| Crystal | Functional | Remark | Threshold shift [V] |
|---|---|---|---|
| a-SiO2/a-HfO2 interface with Ra–W oxide interlayer (cation ratio 75:25) | ML-r²SCAN | a learned potential made the glass; this method failed a lab check; the HfO2 is largely crystalline | -1.007 |
| a-SiO2/a-HfO2 interface with In–Th oxide interlayer (cation ratio 50:50) | ML-r²SCAN | a learned potential made the glass; this method failed a lab check; the HfO2 is largely crystalline | -0.214 |
| a-SiO2/a-HfO2 interface with Gd–Nb oxide interlayer (cation ratio 75:25) | ML-r²SCAN | a learned potential made the glass; this method failed a lab check; the HfO2 is largely crystalline | -0.305 |
| a-SiO2/a-HfO2 interface with Ba–Sr oxide interlayer (cation ratio 75:25) | ML-r²SCAN | a learned potential made the glass; this method failed a lab check; the HfO2 is largely crystalline | -1.325 |
| a-SiO2/a-HfO2 interface with Ac–Ce oxide interlayer (cation ratio 75:25) | ML-r²SCAN | a learned potential made the glass; this method failed a lab check; the HfO2 is largely crystalline | -0.563 |
| amorphous SiO2/HfO2 with an oxide layer of 50% Pr and 50% Y | ML-r²SCAN | a learned potential made the glass; this method failed a lab check; the HfO2 is largely crystalline | -0.525 |
| a-SiO2/a-HfO2 interface with Sn–Al oxide interlayer (cation ratio 75:25) | ML-r²SCAN | a learned potential made the glass; this method failed a lab check; the HfO2 is largely crystalline | 0.023 |
| amorphous SiO2/HfO2 with a mixed-oxide dipole layer (50% Ta, 50% W, 10.9×10¹⁴ cations/cm²) | ML-r²SCAN | a learned potential made the glass; this method failed a lab check; the HfO2 is largely crystalline | -0.231 |
| a-SiO2/a-HfO2 interface with Zr–Ra oxide interlayer (cation ratio 75:25) | ML-r²SCAN | a learned potential made the glass; this method failed a lab check; the HfO2 is largely crystalline | -0.493 |
| a-SiO2/a-HfO2 interface with Ta–Dy oxide interlayer (cation ratio 75:25) | ML-r²SCAN | a learned potential made the glass; this method failed a lab check; the HfO2 is largely crystalline | -0.148 |
| a-SiO2/a-HfO2 interface with Sm–Li oxide interlayer (cation ratio 75:25) | ML-r²SCAN | a learned potential made the glass; this method failed a lab check; the HfO2 is largely crystalline | -0.640 |
| a-SiO2/a-HfO2 interface with In–Dy oxide interlayer (cation ratio 50:50) | ML-r²SCAN | a learned potential made the glass; this method failed a lab check; the HfO2 is largely crystalline | -0.248 |
| amorphous SiO2/HfO2 with an oxide layer of 75% Ge and 25% W | ML-r²SCAN | a learned potential made the glass; this method failed a lab check; the HfO2 is largely crystalline | -0.161 |
| a-SiO2/a-HfO2 interface with Pr–Nb oxide interlayer (cation ratio 75:25) | ML-r²SCAN | a learned potential made the glass; this method failed a lab check; the HfO2 is largely crystalline | -0.463 |
| a-SiO2/a-HfO2 interface with Be–U oxide interlayer (cation ratio 75:25) | ML-r²SCAN | a learned potential made the glass; this method failed a lab check; the HfO2 is largely crystalline | 0.041 |
| a-SiO2/a-HfO2 interface with Mo–V oxide interlayer (cation ratio 75:25) | ML-r²SCAN | a learned potential made the glass; this method failed a lab check; the HfO2 is largely crystalline | -0.240 |
| amorphous SiO2/HfO2 with an oxide layer of 75% Sr and 25% Ag | ML-r²SCAN | a learned potential made the glass; this method failed a lab check; the HfO2 is largely crystalline | -1.247 |
| a-SiO2/a-HfO2 interface with C–Ca oxide interlayer (cation ratio 50:50) | ML-r²SCAN | a learned potential made the glass; this method failed a lab check; the HfO2 is largely crystalline | -0.766 |
| a-SiO2/a-HfO2 interface with Mo–Tm oxide interlayer (cation ratio 50:50) | ML-r²SCAN | a learned potential made the glass; this method failed a lab check; the HfO2 is largely crystalline | -0.130 |
| amorphous SiO2/HfO2 with an oxide layer of 75% Ce and 25% Sn | ML-r²SCAN | a learned potential made the glass; this method failed a lab check; the HfO2 is largely crystalline | -0.416 |
| a-SiO2/a-HfO2 interface with Ta–Gd oxide interlayer (cation ratio 50:50) | ML-r²SCAN | a learned potential made the glass; this method failed a lab check; the HfO2 is largely crystalline | -0.210 |
| a-SiO2/a-HfO2 interface with Lu–Tc oxide interlayer (cation ratio 50:50) | ML-r²SCAN | a learned potential made the glass; this method failed a lab check; the HfO2 is largely crystalline | -0.193 |
| a-SiO2/a-HfO2 interface with Ra–Ta oxide interlayer (cation ratio 50:50) | ML-r²SCAN | a learned potential made the glass; this method failed a lab check; the HfO2 is largely crystalline | -0.754 |
| a-SiO2/a-HfO2 interface with Lu–Mo oxide interlayer (cation ratio 75:25) | ML-r²SCAN | a learned potential made the glass; this method failed a lab check; the HfO2 is largely crystalline | -0.153 |